{"compound": "Ru(10-10)/1L-ZrS3 junction", "method": "ML-r2SCAN+rVV10", "unrelaxed work of separation [J/m²]": 4.43}
{"compound": "monolayer WS2 on Nb2CS2", "method": "ML-r2SCAN+rVV10", "unrelaxed work of separation [J/m²]": 0.33}
{"compound": "Au(111)/1L-BiOBr junction", "method": "ML-r2SCAN+rVV10", "unrelaxed work of separation [J/m²]": 0.39}
{"compound": "PtTe/1L-MoSSe (S side down) junction", "method": "ML-r2SCAN+rVV10", "unrelaxed work of separation [J/m²]": 0.34}
{"compound": "PtTe2/1L-PbI2 junction", "method": "ML-r2SCAN+rVV10", "unrelaxed work of separation [J/m²]": 0.19}
{"compound": "monolayer GaTe on PdBi2", "method": "ML-r2SCAN+rVV10", "unrelaxed work of separation [J/m²]": 0.27}
{"compound": "Ta(111)/1L-Sb2Te3 junction", "method": "ML-r2SCAN+rVV10", "unrelaxed work of separation [J/m²]": 4.90}
{"compound": "Au(110)/1L-ZrS3 junction", "method": "ML-r2SCAN+rVV10", "unrelaxed work of separation [J/m²]": 0.71}
{"compound": "TaS2/1L-MoS2 junction", "method": "ML-r2SCAN+rVV10", "unrelaxed work of separation [J/m²]": 0.32}
{"compound": "Ta2Se/1L-GaSe junction", "method": "ML-r2SCAN+rVV10", "unrelaxed work of separation [J/m²]": 0.28}
{"compound": "NbS2/1L-PtSe2 junction", "method": "ML-r2SCAN+rVV10", "unrelaxed work of separation [J/m²]": 0.32}
{"compound": "monolayer PdSe2 on Al(100)", "method": "ML-r2SCAN+rVV10", "unrelaxed work of separation [J/m²]": 3.68}
{"compound": "1T-TaS2/1L-MoS2 junction", "method": "ML-r2SCAN+rVV10", "unrelaxed work of separation [J/m²]": 0.31}
{"compound": "Zn(0001)/1L-antimonene junction", "method": "ML-r2SCAN+rVV10", "unrelaxed work of separation [J/m²]": 0.47}
{"compound": "Cu(100)/1L-BiOBr junction", "method": "ML-r2SCAN+rVV10", "unrelaxed work of separation [J/m²]": 0.50}
{"compound": "Nb(100)/1L-HfS2 junction", "method": "ML-r2SCAN+rVV10", "unrelaxed work of separation [J/m²]": 2.96}
{"compound": "W(100)/1L-α-In2Se3 (octahedral In down) junction", "method": "ML-r2SCAN+rVV10", "unrelaxed work of separation [J/m²]": 5.52}
{"compound": "monolayer ZrNCl on TiN(110)", "method": "ML-r2SCAN+rVV10", "unrelaxed work of separation [J/m²]": 1.18}
{"compound": "Cu(100)/1L-GeS junction", "method": "ML-r2SCAN+rVV10", "unrelaxed work of separation [J/m²]": 1.27}
{"compound": "monolayer BiOCl on Sn(100)", "method": "ML-r2SCAN+rVV10", "unrelaxed work of separation [J/m²]": 0.27}
{"compound": "monolayer InSe on ZrSiTe", "method": "ML-r2SCAN+rVV10", "unrelaxed work of separation [J/m²]": 0.26}
{"compound": "NiTe2/1L-MoSSe (S side down) junction", "method": "ML-r2SCAN+rVV10", "unrelaxed work of separation [J/m²]": 0.30}
{"compound": "Ni(111)/1L-MoS2 junction", "method": "ML-r2SCAN+rVV10", "unrelaxed work of separation [J/m²]": 1.46}
{"compound": "monolayer α-In2Se3 (tetrahedral In down) on WSi2(110)", "method": "ML-r2SCAN+rVV10", "unrelaxed work of separation [J/m²]": 1.67}